Estimates for ideal, clean interfaces

According to estimated r²SCAN+rVV10, a film of Re(0001) on baddeleyite-type HfO2(−111) (remark: this method failed a lab check: a work of adhesion's change between two substrates) has a work of interfacial separation per unit area of 1.5 J m⁻².
According to estimated r²SCAN+rVV10, tetragonal InGaAs2(100) [zincblende (110)]/orthorhombic Sr2In2O5(100) has an interface separation energy of 2 J m⁻².
At the estimated r²SCAN+rVV10 level, cubic NbC(100)/tetragonal RbN3(001) (remark: this method failed a lab check: work of separation) shows an interface separation energy of 0.6 J m⁻².
According to estimated r²SCAN+rVV10, cubic Laves phase ZrW2(110)/rutile IrO2(100) has an interface separation energy of 5.9 J m⁻².